ML estimates for materials that may not exist (not calculations).

Formula, Space group, Case, Functional, Work function [eV]
Ag3Np3Li6Se4S8, P2/m, (001)-oriented surface, ML-r2SCAN, 5.40
InAu2Hf4N2, P63/mmc, (11-23)-oriented surface, ML-r2SCAN, 3.87